Estimated by a model fitted to DFT

1. film of Ta2B(001) on Cr3C2(100): ML-r2SCAN+rVV10 ideal work of separation (W_sep) 5.27 J m⁻²
2. film of ScAlO3(100) on Sr3GeO(100): ML-r2SCAN+rVV10 ideal work of separation (W_sep) 1.23 J m⁻²
3. film of TmIn3(110) on cubic GaN(110): ML-r2SCAN+rVV10 (remark: this method failed a lab check: work of separation) ideal work of separation (W_sep) 2.14 J m⁻²
4. Pt(001)/SrO(110) interface: ML-r2SCAN+rVV10 (remark: this method failed a lab check: a work of adhesion's change between two substrates) separation work 1.71 J m⁻²
5. R3m NiS(10-11) on Fm-3m Ag(100): ML-r2SCAN+rVV10 ideal work of separation (W_sep) 1.46 J m⁻²
6. film of TlBr(100) on PrOI(001): ML-r2SCAN+rVV10 ideal work of separation (W_sep) 0.2 J m⁻²
7. Pnma LaCrO3(110) on Fm-3m LiBr(100): ML-r2SCAN+rVV10 ideal work of separation (W_sep) 0.45 J m⁻²
8. film of NdCd(111) on VB(010): ML-r2SCAN+rVV10 ideal work of separation (W_sep) 3.24 J m⁻²
9. film of NiGe(011) on TiAl(001): ML-r2SCAN+rVV10 ideal work of separation (W_sep) 4.08 J m⁻²
10. film of Nb2GaC(0001) on PdAs2(111): ML-r2SCAN+rVV10 ideal work of separation (W_sep) 3.85 J m⁻²
11. film of Na(100) on Cu(111): ML-r2SCAN+rVV10 ideal work of separation (W_sep) 1.19 J m⁻²
12. film of NiMnSb(110) on InS(100): ML-r2SCAN+rVV10 (remark: this method failed a lab check: work of separation) ideal work of separation (W_sep) 1.3 J m⁻²
13. film of Mo(110) on NbB(001): ML-r2SCAN+rVV10 ideal work of separation (W_sep) 5.14 J m⁻²
14. film of monoclinic HfO2(10-1) on ZrSe2(0001): ML-r2SCAN+rVV10 ideal work of separation (W_sep) 0.38 J m⁻²
15. Fm-3m HoS(100) on I-4 Cu2ZnSnS4(100): ML-r2SCAN+rVV10 (remark: this method failed a lab check: work of separation) ideal work of separation (W_sep) 1.27 J m⁻²
16. I-42d CdSnAs2(100) on Fd-3m MgRh2O4(100): ML-r2SCAN+rVV10 ideal work of separation (W_sep) 2.44 J m⁻²
17. P-421c Pd4S(100) on P63mc MoN(10-11): ML-r2SCAN+rVV10 ideal work of separation (W_sep) 3.09 J m⁻²
18. film of Sr2PdO3(001) on Ge(110): ML-r2SCAN+rVV10 ideal work of separation (W_sep) 0.57 J m⁻²
19. film of Cu2ZnSiTe4(001) on NdOBr(001): ML-r2SCAN+rVV10 ideal work of separation (W_sep) 0.35 J m⁻²
20. film of NbPd3(001) on TiAl3(112): ML-r2SCAN+rVV10 ideal work of separation (W_sep) 4.04 J m⁻²
21. film of Rh(110) on TaB2(0001): ML-r2SCAN+rVV10 ideal work of separation (W_sep) 6.06 J m⁻²
22. film of Ti2GaN(10-10) on ScGe(111): ML-r2SCAN+rVV10 ideal work of separation (W_sep) 1.43 J m⁻²
23. film of Ir3Ge7(100) on BaAgP(10-10): ML-r2SCAN+rVV10 (remark: this method failed a lab check: work of separation) ideal work of separation (W_sep) 1.45 J m⁻²
24. film of PrOI(001) on B6P(10-11): ML-r2SCAN+rVV10 ideal work of separation (W_sep) 0.28 J m⁻²